- LaMgRu (space group C2/m): ML-DFT (r2SCAN) volume-normalized absorption cross section of a small nanosphere in water (700–1350 nm) 5.13 μm²/μm³
- Hf6Zr2C (space group P-3m1): ML-DFT (r2SCAN) volume-normalized absorption cross section of a small nanosphere in water (700–1350 nm) 4.91 μm²/μm³
- Au₂CuIn (space group P4/mmm): ML-DFT (r2SCAN) volume-normalized absorption cross section of a small nanosphere in water (700–1350 nm) 2.60 μm²/μm³
- La4Ho4ScTi3Ir8 (space group Cccm): ML-DFT (r2SCAN) volume-normalized absorption cross section of a small nanosphere in water (700–1350 nm) 5.00 μm²/μm³
- Sr₃In₂SnPd₂Au₄ (space group P6̄m2): ML-DFT (r2SCAN) volume-normalized absorption cross section of a small nanosphere in water (700–1350 nm) 5.38 μm²/μm³
- Zr₅Bi₃C (space group P6₃/mcm): ML-DFT (r2SCAN) volume-normalized absorption cross section of a small nanosphere in water (700–1350 nm) 4.77 μm²/μm³
- MgV₃Pd₂Rh₆ (space group I4/mmm): ML-DFT (r2SCAN) volume-normalized absorption cross section of a small nanosphere in water (700–1350 nm) 2.54 μm²/μm³
- CaMgPdSn₂ (space group P4/nmm): ML-DFT (r2SCAN) volume-normalized absorption cross section of a small nanosphere in water (700–1350 nm) 7.49 μm²/μm³
- Zr₁₃S₂₄ (space group Cmmm): ML-DFT (r2SCAN) volume-normalized absorption cross section of a small nanosphere in water (700–1350 nm) 4.50 μm²/μm³
- TbFeAl₄ (space group P2₁/m): ML-DFT (r2SCAN) volume-normalized absorption cross section of a small nanosphere in water (700–1350 nm) 4.39 μm²/μm³
- Ca₁₃Y₄Ir₂Pd₂Ru (space group R3̄m): ML-DFT (r2SCAN) volume-normalized absorption cross section of a small nanosphere in water (700–1350 nm) 7.45 μm²/μm³
- AgBa₄ (space group P4/nbm): ML-DFT (r2SCAN) volume-normalized absorption cross section of a small nanosphere in water (700–1350 nm) 8.30 μm²/μm³
- InAgGe (space group P-6m2): ML-DFT (r2SCAN) volume-normalized absorption cross section of a small nanosphere in water (700–1350 nm) 2.52 μm²/μm³
- Y₄Cu₅Si₆Ir₃ (space group P6₃mc): ML-DFT (r2SCAN) volume-normalized absorption cross section of a small nanosphere in water (700–1350 nm) 5.73 μm²/μm³
- WCu₅Ga₂ (space group P3m1): ML-DFT (r2SCAN) volume-normalized absorption cross section of a small nanosphere in water (700–1350 nm) 4.66 μm²/μm³
- Pt₄GaSi (space group P4/mmm): ML-DFT (r2SCAN) volume-normalized absorption cross section of a small nanosphere in water (700–1350 nm) 4.60 μm²/μm³